{"compound": "SmOF", "space_group": "R-3m, #166", "system": "Fe-for-Sm substitution", "method": "ML-r²SCAN with HSE06 band edges", "remark": "further charges may be stable; 4f levels left out", "(0/1-) CTL above the VBM [eV]": 3.5}
{"compound": "Ca6ZrO8", "space_group": "Fm-3m", "system": "Zr on Ca's site", "method": "ML-DD-RSH-CAM", "remark": "further charges may be stable", "(0/1-) CTL above the VBM [eV]": 6.8}
{"compound": "Cd4ZnS5", "space_group": "No. 160", "system": "Ag replacing Zn (Ag_Zn)", "method": "ML-r²SCAN with HSE06 band edges", "remark": "further charges may be stable", "(0/1-) CTL above the VBM [eV]": 0.8}
{"compound": "CaRh2Se4", "space_group": "No. 227", "system": "Rh antisite on the Ca site (Rh_Ca)", "method": "ML-r²SCAN with HSE06 band edges", "remark": "further charges may be stable", "(0/1-) CTL above the VBM [eV]": 1.0}
{"compound": "lanthanum(III) oxide", "space_group": "No. 206", "system": "Mg replacing La (Mg_La)", "method": "ML-HSE06", "remark": "further charges may be stable", "(0/1-) CTL above the VBM [eV]": 1.0}
{"compound": "LiBO2", "space_group": "I-42d", "system": "H on O's site", "method": "ML-HSE06", "remark": "further charges may be stable", "(0/1-) CTL above the VBM [eV]": 5.3}
{"compound": "Ge4SeS3", "space_group": "P-1", "system": "I on Se's site", "method": "ML-HSE06", "remark": "further charges may be stable", "(0/1-) CTL above the VBM [eV]": 1.4}
{"compound": "Sr3Mg2Cu2As4", "space_group": "No. 164", "system": "C replacing As (C_As)", "method": "ML-DD-RSH-CAM", "remark": "further charges may be stable", "(0/1-) CTL above the VBM [eV]": 0.0}
{"compound": "Ba2MgBi2", "space_group": "No. 36", "system": "Li replacing Mg (Li_Mg)", "method": "ML-r²SCAN+rVV10 with HSE06 band edges", "remark": "further charges may be stable", "(0/1-) CTL above the VBM [eV]": 0.0}
{"compound": "AGS", "space_group": "No. 122", "system": "Ag antisite on the Ga site (Ag_Ga)", "method": "ML-r²SCAN with HSE06 band edges", "remark": "further charges may be stable", "(0/1-) CTL above the VBM [eV]": 0.9}
{"compound": "Cu2CdGeSe3S", "space_group": "No. 8", "system": "H interstitial (H_i)", "method": "ML-HSE06", "remark": "further charges may be stable", "(0/1-) CTL above the VBM [eV]": 1.1}
{"compound": "nickel difluoride", "space_group": "No. 136", "system": "F self-interstitial (F_i)", "method": "ML-r²SCAN with HSE06 band edges", "remark": "further charges may be stable", "(0/1-) CTL above the VBM [eV]": 2.2}
{"compound": "La3Au3Bi4", "space_group": "No. 220", "system": "Sn replacing Bi (Sn_Bi)", "method": "ML-r²SCAN+rVV10 with HSE06 band edges", "remark": "further charges may be stable", "(0/1-) CTL above the VBM [eV]": 0.0}
{"compound": "AuGaS2", "space_group": "No. 9", "system": "Fe replacing Ga (Fe_Ga)", "method": "ML-DD-RSH-CAM", "remark": "further charges may be stable", "(0/1-) CTL above the VBM [eV]": 0.6}
{"compound": "AgHg2AlTe4", "space_group": "No. 121", "system": "Hg antisite on the Al site (Hg_Al)", "method": "ML-r²SCAN with HSE06 band edges", "remark": "further charges may be stable", "(0/1-) CTL above the VBM [eV]": 0.0}
{"compound": "Li3Bi2PuS6", "space_group": "No. 12", "system": "missing S atom (v_S)", "method": "ML-r²SCAN+rVV10 with HSE06 band edges", "remark": "further charges may be stable", "(0/1-) CTL above the VBM [eV]": 1.8}
{"compound": "CuZn2AlS4", "space_group": "No. 121", "system": "Ni replacing Zn (Ni_Zn)", "method": "ML-DD-RSH-CAM", "remark": "further charges may be stable", "(0/1-) CTL above the VBM [eV]": 2.9}
{"compound": "Ba3(BO3)P", "space_group": "No. 194", "system": "C replacing O (C_O)", "method": "ML-DD-RSH-CAM", "remark": "further charges may be stable", "(0/1-) CTL above the VBM [eV]": 1.4}
{"compound": "MgCd2Se2S", "space_group": "Cmc21", "system": "N on Se's site", "method": "ML-HSE06", "remark": "further charges may be stable", "(0/1-) CTL above the VBM [eV]": 0.6}
{"compound": "Cd3Te2Se", "space_group": "No. 9", "system": "Li replacing Cd (Li_Cd)", "method": "ML-HSE06", "remark": "further charges may be stable", "(0/1-) CTL above the VBM [eV]": 0.0}
{"compound": "stannite copper magnesium tin sulfide", "system": "Pm replacing Mg (Pm_Mg)", "method": "ML-r²SCAN with HSE06 band edges", "remark": "further charges may be stable; 4f levels left out", "(0/1-) CTL above the VBM [eV]": 1.4}
{"compound": "arsenic oxychloride", "space_group": "No. 62", "system": "C replacing O (C_O)", "method": "ML-r²SCAN+rVV10 with HSE06 band edges", "remark": "further charges may be stable", "(0/1-) CTL above the VBM [eV]": 2.0}
{"compound": "Sr3P6O6N8", "space_group": "No. 147", "system": "Li replacing Sr (Li_Sr)", "method": "ML-DD-RSH-CAM", "remark": "further charges may be stable", "(0/1-) CTL above the VBM [eV]": 1.2}
{"compound": "Zn2Sn2As3P", "space_group": "No. 5", "system": "missing P atom (v_P)", "method": "ML-HSE06", "remark": "further charges may be stable", "(0/1-) CTL above the VBM [eV]": 0.6}
{"compound": "PtN2", "space_group": "Pa-3", "system": "N vacancy", "method": "ML-r²SCAN with HSE06 band edges", "remark": "further charges may be stable", "(0/1-) CTL above the VBM [eV]": 1.3}
{"compound": "Sr7SnN6", "space_group": "No. 60", "system": "Li replacing Sr (Li_Sr)", "method": "ML-DD-RSH-CAM", "remark": "further charges may be stable", "(0/1-) CTL above the VBM [eV]": 0.8}
{"compound": "Ba2MgGe2O7", "space_group": "No. 113", "system": "B replacing Ge (B_Ge)", "method": "ML-HSE06", "remark": "further charges may be stable", "(0/1-) CTL above the VBM [eV]": 1.8}
{"compound": "MgInAsTe", "space_group": "No. 31", "system": "missing As atom (v_As)", "method": "ML-HSE06", "remark": "further charges may be stable", "(0/1-) CTL above the VBM [eV]": 1.1}
{"compound": "GaAl4P5", "space_group": "No. 44", "system": "vanadium replacing Ga", "method": "ML-HSE06", "remark": "further charges may be stable", "(0/1-) CTL above the VBM [eV]": 1.9}
{"compound": "Ba2Ca(BO3)2", "space_group": "C2/m", "system": "N on O's site", "method": "ML-HSE06", "remark": "further charges may be stable", "(0/1-) CTL above the VBM [eV]": 2.8}
{"compound": "orthorhombic scandium molybdate", "system": "Co replacing Sc (Co_Sc)", "method": "ML-HSE06", "remark": "further charges may be stable", "(0/1-) CTL above the VBM [eV]": 2.3}
{"compound": "MgSnSb2", "space_group": "No. 122", "system": "C replacing Sb (C_Sb)", "method": "ML-HSE06", "remark": "further charges may be stable", "(0/1-) CTL above the VBM [eV]": 0.0}